Neural-network predictions for known or invented materials (not simulated directly).

* BaTi2O5 (space group Cmm2, #35): ML-r2SCAN c-axis electron effective mass 2.56 m_0
* Rb3SbSe4S (space group P-4, #81): ML-r2SCAN+rVV10 c-axis electron effective mass 1.09 m_0